Compound, Method, Remark, n-type Schottky barrier [eV]
marcasite-type CuSe₂(010)/aragonite-type LaBO₃(100) stack, ML-r2SCAN+rVV10 with HSE06 band edges, this method failed a lab check, 4.49